Machine-learning estimates, not calculations

[surrogate HSE] diamond cubic silicon (Fd-3m, cubic), substitutional Pt atom neighboring interstitial vanadium: binding energy (positive if they attract) (Pt_Si(-1) + vanadium_i(+1) → Pt_Si–vanadium_i(0)) = 1.47 eV
[ML-predicted HSE] cubic cadmium telluride, P incorporated on the Te sublattice neighboring interstitial vanadium: binding energy (positive if they attract) (between neutral defects) = 2.15 eV
[ML-predicted HSE] 2H-molybdenum disulfide, W–N complex (W_Mo–N_i): binding energy (positive if they attract) (Fermi level at the valence band's top) = 0.09 eV
[surrogate HSE] zinc-blende indium phosphide (F-43m, cubic), Al–As complex (Al_In–As_In): binding energy (positive if they attract) (between neutral defects) = 0.07 eV
[surrogate HSE] 4H-silicon carbide, Mg–Fe complex (Mg_Si–Fe_i): binding energy (positive if they attract) (Fermi level at the conduction band's bottom) = 0.65 eV
[estimated HSE] rhombohedral perovskite lanthanum aluminate, Mg–Ti complex (Mg_Al–Ti_Al): binding energy (positive if they attract) (Mg_Al(0) + Ti_Al(+1) → Mg_Al–Ti_Al(+1)) = 0.15 eV
[ML-predicted HSE] baddeleyite-type hafnium oxide, As–Zr complex (As_O–Zr_Hf): binding energy (positive if they attract) (As_O(-1) + Zr_Hf(0) → As_O–Zr_Hf(-1)) = 0.09 eV
[ML-estimated HSE] α-Al2O3 (R-3c), Sc on Al's site next to Sc on Al's site: binding energy (positive if they attract) (Sc_Al(0) + Sc_Al(+1) → Sc_Al–Sc_Al(+1)) = 0.27 eV
[ML-estimated HSE] wurtzite aluminum nitride, Ba–Zr complex (Ba_Al–Zr_Al): binding energy (positive if they attract) (Ba_Al(-1) + Zr_Al(-1) → Ba_Al–Zr_Al(-2)) = -0.02 eV
[ML-estimated HSE] ordered Hf0.5Zr0.5O2 (Pc, monoclinic), Be–Fe complex (Be_i–Fe_i), ordered alloy structure: binding energy (positive if they attract) (Fermi level at mid-gap) = -0.19 eV